ML-r2SCAN+rVV10 gives Cs₂Ba₃Cu₂As₂Se₁₀ (C2/m) a hole effective mass of 2.11 mₑ.
ML-r2SCAN+U predicts that the rubidium lanthanum molybdenum oxide Rb₃LaMo₂O₉ (C2/m) has a hole effective mass of 8.2 mₑ.
ML-DFT-r2SCAN predicts that CoV₁₆Si₇O₅₆ (R3̄) has a hole effective mass of 9.9 mₑ.
ML-DFT-r2SCAN gives FrK(ClO₄)₂ (R3̄m) a hole effective mass of 12.5 mₑ.
ML-r2SCAN+rVV10 gives Pr(ClO₃)₃·2H₂O (P2₁2₁2₁) a hole effective mass of 14.5 mₑ.
ML-r2SCAN+rVV10 gives In₂GeSe₅ (P1) a hole effective mass of 1.15 mₑ.
ML-HSE06 with spin-orbit coupling where it matters, averaged at 300 K, over all directions predicts that the strontium aluminum telluride SrAl₂Te₄ (I422) has a ⟨m_h*⟩ (HSE06) of 0.55 mₑ.
ML-r2SCAN+U predicts that the strontium cerium manganese oxide Sr₂CeMnO₆ (C2/m) has a hole effective mass of 2.38 mₑ.
ML-DFT-r2SCAN predicts that the yttrium calcium oxide Y₂Ca₂O₇ (P2₁) has a hole effective mass of 6.0 mₑ.
ML-r2SCAN+rVV10 gives SiTeS₄ (P1) a hole effective mass of 1.59 mₑ.
ML-r2SCAN+rVV10 gives P2O3 (Pmn21) a hole effective mass of 1.10 mₑ.
ML-r2SCAN+rVV10 gives the rubidium cerium neptunium sulfide Rb₂Ce₂NpS₆ (C2/m) a hole effective mass of 38 mₑ.
ML-r2SCAN+rVV10 predicts that MoTe₇S₄O₂₇F (P1) has a hole effective mass of 16.5 mₑ.
ML-DFT-r2SCAN predicts that the zinc manganese vanadium nitride ZnMnVN₃ (C222₁) has a hole effective mass of 2.07 mₑ.
ML-r2SCAN+rVV10 predicts that C4H4CoN2O6V2 (C2/c) has a hole effective mass of 8.9 mₑ.
ML-r2SCAN+rVV10 gives Ag6H6PdBrN2Cl7 (P-1) a hole effective mass of 2.71 mₑ.